Surrogate-model predictions

ML-estimated r2SCAN meta-GGA predicts that Br migration by the interstitial mechanism in ZrSiO4 (I41/amd) (zircon-type, charge +1) has a migration barrier of 0.27 eV.
ML-HSE06 hybrid DFT gives Si migration by the vacancy mechanism in ZnTe (F-43m) (zinc-blende, on Zn's site, paired with a vacancy of Zn, charge 0) a migration barrier of 1.88 eV.
estimated r2SCAN meta-GGA gives Mo-vacancy-assisted migration of Mo-site Cd in bcc molybdenum (Im-3m, No. 229) a migration barrier of 1.59 eV.
surrogate HSE06 hybrid DFT gives migration of the Sc interstitial in bulk 2H-molybdenum disulphide (P6_3/mmc, No. 194) (singly positive) a migration barrier of 1.39 eV.